Machine-learning estimates, not calculations

We ran ML-estimated HSE06 on a complex of a Se atom occupying an O site and a K atom at an interstitial site in monoclinic HfO2 (P21/c) (remark: shallow levels aren't counted) and found that its E_C − ε(+7/+5) is 5.17 eV.

We ran ML-HSE06 on a nearest-neighbor pair of N in place of one C atom and an Al_C substitution in 4H-SiC (remark: shallow levels aren't counted) and found that its thermodynamic +2/+1 level above the valence band is 0.42 eV.